Surrogate-model predictions

| Crystal | Method | Remark | W_sep [J m⁻²] |
|---|---|---|---|
| rhombohedral KDyS₂(0001)/tetragonal Rb₂HgO₂(001) | ML-estimated r2SCAN+rVV10 | - | 0.5 |
| trigonal zirconium diselenide (0001)/trigonal SrMg₂As₂(0001) | ML-estimated r2SCAN+rVV10 | - | 0.5 |
| rhombohedral Bi₂Te₂Se(0001)/trigonal thulium oxysulfide (011̄1) | ML-estimated r2SCAN+rVV10 | - | 0.31 |
| bcc molybdenum(110)/orthorhombic strontium stannate (001) | ML-estimated r2SCAN+rVV10 | this method failed a lab check: work of separation | 3.11 |
| trigonal tantalum hemicarbide (011̄1)/rhombohedral PdCoO₂(0001) | ML-estimated r2SCAN+rVV10 | - | 5.05 |
| cubic LiZn(111)/tetragonal tin(101) | ML-estimated r2SCAN+rVV10 | - | 1.36 |
| Pu2C3-type yttrium sesquicarbide (100)/tetragonal Ba₃In₂O₆(001) | ML-estimated r2SCAN+rVV10 | this method failed a lab check: work of separation | 1.27 |
| F-43m CuCl(110) on Fm-3m NaCl(100) | ML-estimated r2SCAN+rVV10 | - | 0.15 |
| rock-salt holmium monosulfide (100)/orthorhombic Ir₂Si(100) | ML-estimated r2SCAN+rVV10 | - | 2.96 |
| hexagonal InGaO₃(0001)/monoclinic Ag₂SiS₃(101̄) | ML-estimated r2SCAN+rVV10 | - | 0.61 |
| cubic tetrairon nitride (100)/cubic lanthanum tristannide (100) | ML-estimated r2SCAN+rVV10 | - | 3.08 |
| lanthanum(001)/B-terminated aluminum diboride (0001) | ML-estimated r2SCAN+rVV10 | this method has passed no lab check, and failed one on pairs that react | 3.55 |
| hexagonal Zr₅Si₃(101̄0)/D03 triiron aluminide (100) | ML-estimated r2SCAN+rVV10 | - | 3.91 |
| P42/n Nb3Si(100) on Pm-3m YbHg(100) | ML-estimated r2SCAN+rVV10 | - | 2.47 |
| cubic nickel monoaluminide (110)/orthorhombic Ba₂ZnAs₂(110) | ML-estimated r2SCAN+rVV10 | this method failed a lab check: work of separation | 0.77 |
| Fd-3m ZrMo2(110) on P-6m2 MoP(10-10) | ML-estimated r2SCAN+rVV10 | - | 4.24 |